# Values estimated by a neural network for materials that may not exist (not simulated directly)

We ran ML-r²SCAN on LiDyAlVO6 [Pmmm] (remark: 4f moments left out) and found that its spin wave (SW) bandwidth W$_{SW}$ is 29 meV.